Estimates, from a fitted model

# ML-estimated bandgap [electron volts]; ML-estimated formation energy [eV per atom]; ML-estimated coefficient of thermal conductivity [W/(cm K)]
K0.3Rb1.7PdC2, 2.7 -0.05 0.023
Li2Mn0.85Ni0.15Sn3S8, 1.3 -0.81 0.012
TbYO3, 5.4 -3.89 0.031
NaV2F7, 3.6 -3.20 0.029
Ge2S5O16, 5.8 -1.41 0.034
KAlPtO4, 2.4 -1.96 0.041
NaV2P4Br3O23, 2.6 -1.52 0.019
GaC3SO3, 4.2 -0.78 0.034
Ba2Zn0.62Hg0.38S3, 2.8 -1.86 0.0078
Ge0.2Si0.8O2, 7.3 -2.92 0.041
YRbO2, 5.6 -3.03 0.041
CaCS2.94Ni0.06 (Pnma), 2.8 -0.96 0.015
ZnGaAgS3, 2.7 -0.77 0.012
ScKSe1.5S0.5, 2.5 -1.88 0.023
Tl2In0.99As0.01GaTe4, 0.9 -0.41 0.0045
Lu0.7Dy0.3VO4, 3.6 -3.14 0.063
NaHgSI, 2.7 -0.76 0.0055
Ba4Tb0.9Dy0.1B3O10, 5.4 -3.21 0.014
Pr4Y2Si2O13, 5.6 -3.73 0.021
SnTeSe3.96S0.04, 1.1 -0.20 0.0076
La4Se3S3, 2.3 -2.41 0.016
Mg0.01Zn2.99P2, 1.4 -0.36 0.041
RbIn5Te12Zn4, 1.5 -0.53 0.010
Eu0.95Sr0.05Cd2P2 (P-3m1), 1.2 -0.77 0.031